InAs/In0.6875Al0.3125As on InP(001) by ML-HSE06 + SOC (remark: this method failed a lab check) => conduction band offset (In0.6875Al0.3125As relative to InAs) 0.44 eV
tetragonal Al4Ni3Pd (space group P4/mmm) by ML-r2SCAN => estimated band gap 0.00 eV
triclinic Cr3O8P2 (space group P-1) by ML-r²SCAN+U => shear modulus 42.3 GPa
amorphous In47W32Nb21 oxide by ML-r²SCAN+rVV10 (remark: a learned potential made the glass) => material density 6.10 g/cm3
Pnnm RuSb2(110) on P42/mnm ZnF2(100) by ML-r²SCAN+rVV10 with HSE06 band edges => valence band offset (RuSb2 relative to ZnF2) 4.37 eV
1L-HfSe2 in contact with Al(100) by ML-r²SCAN+rVV10 => unrelaxed interfacial cleavage energy 0.38 J/m²
orthorhombic Al3As5Ni2 (space group Pmn2_1), (210) surface plane by an ML model of the study of adsorption in HSE06 (starting from r²SCAN+rVV10's structures) => E_ads(O) from HSE06 -0.05 eV
Sc3FeC4 on GaN(000-1) by ML-r²SCAN with HSE06 band edges (remark: this method failed a lab check) => Schottky barrier to the conduction band 0.42 eV
monoclinic B2K2S7SrZn2 (space group C2/m) by ML-r²SCAN+rVV10 => E_form -1.16 eV atom⁻¹
cubic CdSe(110) grown on ZnSe(100), lattice match 2 by ML-r²SCAN+rVV10 with HSE06 band edges => valence band offset (CdSe relative to ZnSe) -0.08 eV
V2AlC(0001) grown on InGaO3(0001) by ML-r²SCAN+rVV10 (remark: this method failed a lab check) => interfacial work of separation 3.47 J/m²
Gd2SeF4 (space group R-3m) by ML-HSE06 => high-frequency dielectric constant 3.94
rhombohedral BaHf2Na6O20Ti6 (space group R-3) by ML-r²SCAN+U => hole mass 4.7 m0
La3Pd4In4N3 (space group I4/mmm), neutral N vacancy, N-rich by ML-r2SCAN => formation energy E_f 1.28 eV
amorphous B34Ti34Y22Si10 oxide by ML-r²SCAN+rVV10 (remark: a learned potential made the glass) => material density 3.57 g/cm3
P63/mmc Ho(10-11) on F-43m CuCl(100) by ML-r²SCAN+rVV10 with HSE06 band edges (remark: this method failed a lab check; 4f levels left out) => Schottky barrier to the conduction band 0.96 eV
cubic CuGaNiZn (space group F-43m) by ML-r2SCAN => unscreened plasma frequency 8.21 eV
Y on AlAs(110) by ML-r2SCAN => γ_int -2.31 J/m²
tetragonal Mg4O5V (space group I4/m) by ML-r2SCAN (remark: without LO-TO splitting) => highest phonon wavenumber at q = 0 (without LO–TO splitting) 579 cm⁻¹
rhombohedral BaCN2 (space group R-3m), Sr_{Ba} defect by ML-HSE06 (remark: further charges may be stable) => E(0/-) - E_VBM 4.16 eV
monoclinic BaCoO8S2 (space group C2) by ML-r²SCAN+U and HSE06 => ε(0) 8.1
SnN (space group I4/mmm) by ML-r2SCAN => mean linear CTE at 300 K 11.3 ×10⁻⁶ K⁻¹
hexagonal Ge4Mo3N14W4 (space group P-6m2) by ML-r2SCAN => shear modulus 80 GPa
amorphous Ta0.42Ti0.29Nb0.21P0.08O2.36 by ML-r²SCAN+rVV10 (remark: a learned potential made the glass) => material density 5.50 g/cm3
Ag3Sn(100) grown on Sc2S3(001) by ML-r²SCAN+rVV10 (remark: this method failed a lab check) => interfacial work of separation 0.69 J/m²
amorphous hafnium silicon germanium oxynitride (Hf0.53Si0.33Ge0.14O1.479N0.347) by ML-r²SCAN+rVV10 (remark: a learned potential made the glass) => material density 6.59 g/cm3
cubic BiN64Ta63 (space group Fm-3m), V_{Bi}^{0} defect, at the Bi-rich extreme by ML-r2SCAN => formation energy E_f -0.64 eV
monoclinic B2Pt6RuSi (space group P2_1/m), (001) surface plane by ML-r2SCAN => E_vac − EF 5.18 eV
monoclinic H16C10SN9O4 (space group P2_1/c) by ML-HSE06 => estimated band gap 3.28 eV
Nb2Mn (space group Fd-3m), (331) surface by ML-r2SCAN => γ_surf 2.30 J/m²
cubic As2Bi13 (space group Im-3m) by ML-r²SCAN+rVV10 => B0 47.3 GPa
W5Al4 (space group I4/m) by ML-r2SCAN => room-temperature resistivity 31.3 uOhm cm